Surrogate-model predictions

Task: estimate the ML-predicted r²SCAN+rVV10 result for P63/mmc CrSb(0001) on P4/mmm TiAl(101).
Answer: work of separation 2.31 J m-2

Q: What does ML-predicted r²SCAN+rVV10 give for MnIr(110) grown on Cu3Au(111)?
A: The work of separation is 3.51 J m-2.

Q: What does ML-predicted r²SCAN+rVV10 give for NbSb2(20-1) grown on Y4C5(110)?
A: The work of separation is 1.74 J m-2.

Q: What does ML-predicted r²SCAN+rVV10 give for WB2(0001) grown on LiO(0001) (remark: this method failed a lab check: work of separation)?
A: The work of separation is 6.69 J m-2.

Task: estimate the ML-predicted r²SCAN+rVV10 result for Nb3Au(100) grown on ScS(100).
Answer: work of separation 2.11 J m-2

Q: What does ML-predicted r²SCAN+rVV10 give for tetragonal MoO2(100) grown on TaAs(103)?
A: The work of separation is 0.81 J m-2.

Task: estimate the ML-predicted r²SCAN+rVV10 result for Hf3AlN(010) grown on tetragonal ZrO2(100) (remark: this method failed a lab check: work of separation).
Answer: work of separation 2.28 J m-2

Task: estimate the ML-predicted r²SCAN+rVV10 result for Bi2MgO6(100) grown on KNdTe2(10-14).
Answer: work of separation 2.12 J m-2

Q: What does ML-predicted r²SCAN+rVV10 give for Pm-3m YPd3(100) on I4/mcm Hf2Ge(211)?
A: The work of separation is 3.95 J m-2.

Q: What does ML-predicted r²SCAN+rVV10 give for TaB2(10-11) grown on K2Se(110) (remark: this method failed a lab check: work of separation)?
A: The work of separation is 0.79 J m-2.

Q: What does ML-predicted r²SCAN+rVV10 give for Ba2PbO4(001) grown on LiBr(100)?
A: The work of separation is 0.46 J m-2.

Q: What does ML-predicted r²SCAN+rVV10 give for P63mc BeO(10-10) on Fm-3m KCl(100)?
A: The work of separation is 0.6 J m-2.

Task: estimate the ML-predicted r²SCAN+rVV10 result for Nb3Ge(100) grown on Ni2Si(100).
Answer: work of separation 4.68 J m-2

Task: estimate the ML-predicted r²SCAN+rVV10 result for I4/mcm KN3(112) on I-42d MgGeAs2(110).
Answer: work of separation 0.45 J m-2

Q: What does ML-predicted r²SCAN+rVV10 give for Pt3Sn(111) on a MnP-structured PtSi(011) substrate (remark: this method has passed no lab check, and failed one on pairs that react)?
A: The work of separation is 2.95 J m-2.

Q: What does ML-predicted r²SCAN+rVV10 give for PdTe(10-10) grown on Ti9Se2(010)?
A: The work of separation is 1.75 J m-2.

Task: estimate the ML-predicted r²SCAN+rVV10 result for Fm-3m Ir(111) on P4/mmm MnPt(110).
Answer: work of separation 4.62 J m-2

Task: estimate the ML-predicted r²SCAN+rVV10 result for FeSn(10-10) grown on bcc W(100).
Answer: work of separation 3.6 J m-2

Q: What does ML-predicted r²SCAN+rVV10 give for TiNiSn(110) grown on cubic CdSe(110)?
A: The work of separation is 1.86 J m-2.

Task: estimate the ML-predicted r²SCAN+rVV10 result for Cs(111) grown on MoC(10-11).
Answer: work of separation 0.68 J m-2

Q: What does ML-predicted r²SCAN+rVV10 give for Au(001) on a zircon-structured YPO4(100) substrate (remark: this method failed a lab check: a work of adhesion's change between two substrates)?
A: The work of separation is 0.67 J m-2.

Q: What does ML-predicted r²SCAN+rVV10 give for Ga(010) on a WC-terminated ζ-Fe2N-structured W2C(110) substrate (remark: this method has passed no lab check, and failed one on pairs that react)?
A: The work of separation is 2.96 J m-2.

Task: estimate the ML-predicted r²SCAN+rVV10 result for TiC(100) grown on V(100).
Answer: work of separation 4.86 J m-2

Task: estimate the ML-predicted r²SCAN+rVV10 result for YB6(111) grown on Bi2Te2S(0001) (remark: this method failed a lab check: work of separation).
Answer: work of separation 0.33 J m-2

Task: estimate the ML-predicted r²SCAN+rVV10 result for Cs(111) grown on SrSn2As2(0001).
Answer: work of separation 0.51 J m-2

Task: estimate the ML-predicted r²SCAN+rVV10 result for C2/m Nb6C5(021) on P63/mmc Hf(0001).
Answer: work of separation 4.69 J m-2

Q: What does ML-predicted r²SCAN+rVV10 give for I41/a HfGeO4(001) on Pm-3m Ca3BiN(100)?
A: The work of separation is 1.99 J m-2.

Q: What does ML-predicted r²SCAN+rVV10 give for Fm-3m NiO(100) on I4/mcm RbN3(112)?
A: The work of separation is 0.69 J m-2.

Q: What does ML-predicted r²SCAN+rVV10 give for TbAs(100) grown on Ni3Ge(100)?
A: The work of separation is 2.93 J m-2.

Q: What does ML-predicted r²SCAN+rVV10 give for MgAg(111) grown on hexagonal BN(0001) (remark: this method failed a lab check: work of separation)?
A: The work of separation is 0.39 J m-2.

Q: What does ML-predicted r²SCAN+rVV10 give for fcc Co(100) grown on Pt2Si(101)?
A: The work of separation is 3.19 J m-2.

Task: estimate the ML-predicted r²SCAN+rVV10 result for TiB2(10-12) grown on FeAs2(101) (remark: this method failed a lab check: work of separation).
Answer: work of separation 3.1 J m-2